Estimated by a model fitted to DFT

surrogate HSE06 gives Ca on Ga's site next to interstitial F in zinc-blende GaAs (F-43m) a binding energy (positive if they attract) (Ca_Ga(-1) + F_i(+1) → Ca_Ga–F_i(0)) of 0.72 eV.
ML-predicted HSE06 predicts that P on Ge's site next to Pd on Ge's site in diamond-cubic Ge (Fd-3m) has a fixed-charge binding energy for P_Ge(+1) + Pd_Ge(0) → P_Ge–Pd_Ge(+1) of 0.43 eV.
ML-predicted HSE06 predicts that interstitial Na immediately neighbouring Ta at a site normally held by Si in zinc-blende SiGe (an ordered alloy) has a pair binding energy (Ta_Si(0) + Na_i(+1) → Ta_Si–Na_i(+1)) of 0.27 eV.
ML-HSE06 gives an extra, interstitial Mn atom next to an O atom at an interstitial site in α-Al2O3 a binding energy associated with Mn_i(+3) + O_i(0) → Mn_i–O_i(+3) of 0.74 eV.
ML-predicted HSE06 predicts that Y on Sn's site next to interstitial Cr in litharge-type SnO has an energy released by the reaction Y_Sn(+1) + Cr_i(+1) → Y_Sn–Cr_i(+2) of -0.05 eV.
estimated HSE06 gives the first-neighbour pair formed by interstitial Cr and Cl occupying one O site in Cu2O (Pn-3m) a stabilization energy of the pair in Cl_O(-1) + Cr_i(+1) → Cl_O–Cr_i(0) of 0.8 eV.
ML-HSE06 gives O on Se's site next to interstitial Na in 2H-WSe2 (P63/mmc) a binding energy associated with O_Se(0) + Na_i(+1) → O_Se–Na_i(+1) of 0.03 eV.
ML-predicted HSE06 predicts that Hf on In's site next to a vacancy of Ga in In0.5Ga0.5As, with In and Ga in alternate (001) planes (the real alloy is mostly random) has a binding energy (positive if they attract) (between neutral defects) of 1.04 eV.
ML-predicted HSE06 gives Cl occupying one O site with an interstitial Li atom as its nearest neighbour in sinoite (Si2N2O) an energy gain upon Cl_O(-1) + Li_i(-1) → Cl_O–Li_i(-2) of -0.2 eV.
estimated HSE06 gives B on Zn's site next to a vacancy of Se in zinc-blende ZnSe a binding energy (positive if they attract) (B_Zn(+1) + v_Se(0) → B_Zn–v_Se(+1)) of 0.39 eV.
estimated HSE06 predicts that a complex of the In-on-La substitution and Ta at a site normally held by La at nearest-neighbour separation in hexagonal La2O3 has a pair binding energy at total charge -4 of 0.06 eV.
ML-HSE06 predicts that an extra Cl atom between lattice sites immediately neighbouring a vacancy on the N sublattice in cubic BN has a binding energy (positive if they attract) (v_N(+1) + Cl_i(0) → v_N–Cl_i(+1)) of 3.69 eV.
ML-estimated HSE06 predicts that the Cu_i-K_i complex in alpha-quartz SiO2 has a binding energy (positive if they attract) (between neutral defects) of 4.17 eV.
surrogate HSE06 predicts that substitutional Li on the Sn site with a single Na atom replacing Sn as its nearest neighbour in rutile SnO2 (P42/mnm) has a complex binding energy, Li_Sn(0) + Na_Sn(-1) → Li_Sn–Na_Sn(-1) of 2.26 eV.
ML-estimated HSE06 predicts that Mn on the Hf site next to Ti in place of one Hf atom in Hf0.5Zr0.5O2 in hafnia's polar orthorhombic form, with Hf and Zr in alternate (001) planes has a binding energy of the complex formed via Mn_Hf(+2) + Ti_Hf(0) → Mn_Hf–Ti_Hf(+2) of 0.21 eV.
ML-predicted HSE06 predicts that substitutional Se on the O sublattice beside P on the Zn site in crystalline InGaZnO4, with Ga and Zn ordered in rows has a binding energy for P_Zn(+3) + Se_O(+2) → P_Zn–Se_O(+5) of -1.26 eV.
surrogate HSE06 gives the 1NN complex of P on the N sublattice with an interstitial N atom in wurtzite AlN a charge-conserving binding energy for P_N(+3) + N_i(+2) → P_N–N_i(+5) of 2.14 eV.
ML-estimated HSE06 predicts that the Si_Ge-Y_Ge complex in quartz-type GeO2 has an energy released by the reaction Si_Ge(0) + Y_Ge(-1) → Si_Ge–Y_Ge(-1) of 0.2 eV.
ML-predicted HSE06 gives a nearest-neighbor pair of lanthanum replacing an indium atom and carbon at an indium site in bixbyite In2O3 a binding energy of the +1 complex of 0.72 eV.
surrogate HSE06 gives the Mg_Sc-Ni_i pair in bixbyite Sc2O3 a fixed-charge binding energy (q = +1) of 1.03 eV.
ML-predicted HSE06 predicts that the Cu_i-F_i complex in monoclinic HfO2 (P21/c) has an energy gain upon Cu_i(-1) + F_i(-1) → Cu_i–F_i(-2) of 0.22 eV.
surrogate HSE06 predicts that Lu on Si's site next to Sc on Si's site in HfSiO4 (I41/amd) has a charge-neutral pair binding energy of 0.44 eV.
ML-estimated HSE06 predicts that Ag occupying one C site next to one Se atom in place of a host C atom in diamond has a binding energy (positive if they attract) (between neutral defects) of 6.52 eV.
ML-estimated HSE06 predicts that S at a site normally held by N and Mn on the Ga sublattice side by side in wurtzite GaN (P63mc) has a binding energy of the pair in charge state 0 of 0.85 eV.
ML-HSE06 predicts that a single Ni interstitial directly beside substitutional Sn on the Zr site in monoclinic ZrO2 has a pair binding energy at total charge 0 of 0.41 eV.
ML-predicted HSE06 predicts that a complex of F in place of one C atom and Ru at a Si site in 4H-SiC has a binding energy (positive if they attract) (F_C(+1) + Ru_Si(0) → F_C–Ru_Si(+1)) of 1.44 eV.
surrogate HSE06 gives the C_i defect with the Mg_Al substitutional defect as its nearest neighbour in zinc-blende AlAs a binding energy (Fermi level at the valence band's top) of 1.19 eV.
ML-HSE06 gives the La_Ga-Cr_i pair in beta-Ga2O3 (C2/m) a binding energy associated with La_Ga(0) + Cr_i(+1) → La_Ga–Cr_i(+1) of 0.11 eV.
estimated HSE06 gives the Al-on-Ti substitution next to the F interstitial in anatase (TiO2) a pair binding energy (Al_Ti(-1) + F_i(-1) → Al_Ti–F_i(-2)) of 0.07 eV.
estimated HSE06 gives palladium in place of one silicon atom paired with a chlorine atom at an interstitial site in silicon a binding energy (positive if they attract) (Pd_Si(0) + Cl_i(+1) → Pd_Si–Cl_i(+1)) of 0.98 eV.
ML-predicted HSE06 predicts that Be replacing a Mo atom paired with Sb in place of one Mo atom in molybdenite (MoS2) (P63/mmc) has an association energy for Be_Mo(-2) + Sb_Mo(-1) → Be_Mo–Sb_Mo(-3) of -0.6 eV.
estimated HSE06 gives Sb at a site normally held by Si next to a vacancy left by a missing O atom in zircon, ZrSiO4 a fixed-charge binding energy (q = -1) of 1.84 eV.